Machine-learning estimates, not calculations

## Na2HgO2(001) (I4/mmm) deposited on Pr2O3(0001) (P-3m1)
ML-estimated r2SCAN+rVV10 results
work of separation: 0.8 J/m²

## LaMg(100) (Pm-3m) deposited on Mn3Ga(001) (I4/mmm)
ML-estimated r2SCAN+rVV10 results
work of separation: 2.4 J/m²

## NbSi2(0001) (P6222) deposited on Er(0001) (P63/mmc)
ML-estimated r2SCAN+rVV10 results
work of separation: 3.3 J/m²

## TaN(10-11) (P-6m2) deposited on Ga2AsP(100) (P-4m2) [zincblende (110)]
ML-estimated r2SCAN+rVV10 results
remark: this method failed a lab check: work of separation
work of separation: 2.8 J/m²

## TmIn3(100) (Pm-3m) deposited on ZrAl3(001) (I4/mmm)
ML-estimated r2SCAN+rVV10 results
work of separation: 2.2 J/m²

## NbTe2(20-1) (C2/m) deposited on MoO2(010) (P21/c)
ML-estimated r2SCAN+rVV10 results
work of separation: 0.3 J/m²

## Cu(110) (Fm-3m) deposited on Cu2SnTe3(101) (Imm2)
ML-estimated r2SCAN+rVV10 results
work of separation: 1.9 J/m²

## NbN(10-10) (P-6m2) deposited on HfSiO4(110) (I41/amd)
ML-estimated r2SCAN+rVV10 results
remark: this method failed a lab check: work of separation
work of separation: 1.4 J/m²

## TiRe(110) (Pm-3m) deposited on ZrH2(101) (I4/mmm)
ML-estimated r2SCAN+rVV10 results
work of separation: 3.4 J/m²

## Mg(10-11) (P63/mmc) deposited on Ti2O(01-11) (P-3m1)
ML-estimated r2SCAN+rVV10 results
work of separation: 1.9 J/m²

## P21/c MoO2(010) on Pm-3m HfIr3(110)
ML-estimated r2SCAN+rVV10 results
work of separation: 2.4 J/m²

## NiS(11-20) (R3m) deposited on ZrRh3(110) (Pm-3m)
ML-estimated r2SCAN+rVV10 results
work of separation: 2.8 J/m²

## P63/mmc Zn(0001) on P3221 SiO2(10-10)
ML-estimated r2SCAN+rVV10 results
remark: this method failed a lab check: work of separation
work of separation: 1.6 J/m²

## NiGe(011) (Pnma) deposited on Ta(100) (Im-3m)
ML-estimated r2SCAN+rVV10 results
work of separation: 4 J/m²

## NdTe(100) (Fm-3m) deposited on Cd(0001) (P63/mmc)
ML-estimated r2SCAN+rVV10 results
work of separation: 0.9 J/m²

## PtCoO2(01-12) (R-3m) deposited on Ni5Ge3(100) (C2)
ML-estimated r2SCAN+rVV10 results
work of separation: 2.4 J/m²

## P-3m1 ZrTe2(0001) on Pbcn Mo2C(101)
ML-estimated r2SCAN+rVV10 results
work of separation: 1.7 J/m²

## NbP(101) (I41md) deposited on WSe2(0001) (P63/mmc)
ML-estimated r2SCAN+rVV10 results
remark: this method failed a lab check: work of separation
work of separation: 0.5 J/m²

## SmRh(100) (Pm-3m) deposited on ThGe(100) (Fm-3m)
ML-estimated r2SCAN+rVV10 results
work of separation: 3.3 J/m²

## Pm-3m BaSnO3(100) on Fm-3m Li2S(110)
ML-estimated r2SCAN+rVV10 results
work of separation: 1.2 J/m²

## CuInO2(01-12) (R-3m) deposited on TaRuSb(110) (F-43m)
ML-estimated r2SCAN+rVV10 results
work of separation: 2.2 J/m²

## Si(111) (Fd-3m) deposited on BaO(100) (Fm-3m)
ML-estimated r2SCAN+rVV10 results
work of separation: 1.2 J/m²

## RhF3(10-14) (R-3c) deposited on VFeSb(110) (F-43m)
ML-estimated r2SCAN+rVV10 results
work of separation: 2.9 J/m²

## WSi2(101) (I4/mmm) deposited on KO(111) (Cmce)
ML-estimated r2SCAN+rVV10 results
remark: this method failed a lab check: work of separation
work of separation: 0.7 J/m²

## Cr(100) (Im-3m) deposited on HfB2(10-11) (P6/mmm)
ML-estimated r2SCAN+rVV10 results
work of separation: 4 J/m²

## Cu3Au(111) (Pm-3m) deposited on SnF3(100) (Fm-3m)
ML-estimated r2SCAN+rVV10 results
remark: this method failed a lab check: work of separation
work of separation: 0.5 J/m²

## Fm-3m Ir(111) on Fd-3m LaMg2(111)
ML-estimated r2SCAN+rVV10 results
work of separation: 4 J/m²

## TaTe2(20-1) (C2/m) deposited on Al(111) (Fm-3m)
ML-estimated r2SCAN+rVV10 results
work of separation: 0.6 J/m²

## ZnAs(001) (Pbca) deposited on HfSe3(101) (P21/m)
ML-estimated r2SCAN+rVV10 results
work of separation: 0.4 J/m²

## Cmcm TaB(010) on P21/c HfO2(11-1)
ML-estimated r2SCAN+rVV10 results
remark: this method failed a lab check: work of separation
work of separation: 2.6 J/m²

## NiAl(110) (Pm-3m) deposited on K3Bi(0001) (P63/mmc)
ML-estimated r2SCAN+rVV10 results
remark: this method failed a lab check: work of separation
work of separation: 0.7 J/m²

## ZnS(110) (F-43m) deposited on NaInSe2(10-14) (R-3m)
ML-estimated r2SCAN+rVV10 results
work of separation: 0.6 J/m²